Surrogate-model predictions

formula, case, theory, result
zinc-blende GaP, one Ti atom in place of a host Ga atom next to Hf on the Ga sublattice, estimated HSE06, pair binding energy (Hf_Ga(+1) + Ti_Ga(+1) → Hf_Ga–Ti_Ga(+2)) -0.25 eV
CuAu-type InGaAs2, "Ag on In's site next to Ga on As's site, an ordered alloy", ML-predicted HSE06, fixed-charge binding energy for Ag_In(0) + Ga_As(0) → Ag_In–Ga_As(0) 1.22 eV